Estimates for ideal, clean interfaces

| compound | theory | remark | work of separation [J/m2] |
|---|---|---|---|
| Os(0001)/NiGe(210) (MnP type) | ML-estimated r2SCAN+rVV10 | this method has passed no lab check, and failed one on pairs that react | 3.37 |
| bcc Ta(110) on cubic MgSe(100) | ML-estimated r2SCAN+rVV10 | this method failed a lab check: work of separation | 1.67 |
| cubic LaNi₂(110) on tetragonal Mn₂Au(001) | ML-estimated r2SCAN+rVV10 | - | 2.96 |
| Ag(111)/B-terminated YB₂(0001) (aluminium diboride type) | ML-estimated r2SCAN+rVV10 | this method has passed no lab check, and failed one on pairs that react | 3.05 |
| tetragonal Ti₂N(110) on cubic ErSb(100) | ML-estimated r2SCAN+rVV10 | - | 2.45 |
| trigonal IrGe₄(0001) on cubic TmMg(110) | ML-estimated r2SCAN+rVV10 | - | 2.98 |
| fcc Pb(100) on tetragonal RuIn₃(001) | ML-estimated r2SCAN+rVV10 | this method failed a lab check: work of separation | 1.28 |
| I-42d AgAlSe2(110) on P21/c Ba3As14(010) | ML-estimated r2SCAN+rVV10 | - | 0.58 |
| tetragonal ZrO₂(100) on tetragonal Ba₂OTe(001) | ML-estimated r2SCAN+rVV10 | - | 0.49 |
| hexagonal Hf₂S(0001) on orthorhombic ScGe(111) | ML-estimated r2SCAN+rVV10 | - | 2.86 |
| P63/mcm Sc5Si3(10-10) on Fddd Ag2SO4(011) | ML-estimated r2SCAN+rVV10 | this method failed a lab check: work of separation | 2.78 |
| I4/mcm Ir3Si(101) on P63mc AlN(11-20) | ML-estimated r2SCAN+rVV10 | this method failed a lab check: work of separation | 2.93 |
| orthorhombic Nb₂C(011) on CsCl-type YbIn(110) | ML-estimated r2SCAN+rVV10 | - | 2.37 |
| Fd-3m HfW2(100) on Pm-3m NdCd(100) | ML-estimated r2SCAN+rVV10 | - | 3.9 |
| rhombohedral Ti₈C₅(011̄5) on tetragonal AlInAs₂(100) [zincblende (110)] | ML-estimated r2SCAN+rVV10 | this method failed a lab check: work of separation | 1.89 |
| tetragonal TiGa₃(112) on β-Mo₂N(100) | ML-estimated r2SCAN+rVV10 | - | 2.95 |
| Pt₃Sn(111)/CaCO₃(101̄4) (calcite type) | ML-estimated r2SCAN+rVV10 | this method failed a lab check: a work of adhesion's change between two substrates | 0.66 |
| tetragonal Ta₃B₂(110) on hexagonal AuSn(101̄1) | ML-estimated r2SCAN+rVV10 | - | 3.16 |
| C15 NdPt₂(100) on cubic SrPd₂(100) | ML-estimated r2SCAN+rVV10 | - | 3.4 |
| cubic LaNi₂(100) on tetragonal TiAl₃(001) | ML-estimated r2SCAN+rVV10 | - | 3.62 |
| Cr(110)/Ti-terminated Ti₂SnC(0001) (211 MAX type) | ML-estimated r2SCAN+rVV10 | this method has passed no lab check, and failed one on pairs that react | 4.47 |
| orthorhombic CsS(011) on cubic ScN(100) | ML-estimated r2SCAN+rVV10 | - | 0.35 |
| anti-ThCr2Si2-type Gd₂BiO₂(001) on orthorhombic V₂B₃(010) | ML-estimated r2SCAN+rVV10 | - | 2.64 |
| P4/nmm InBi(001) on Fd-3m TiW(100) [bcc (100)] | ML-estimated r2SCAN+rVV10 | - | 2.5 |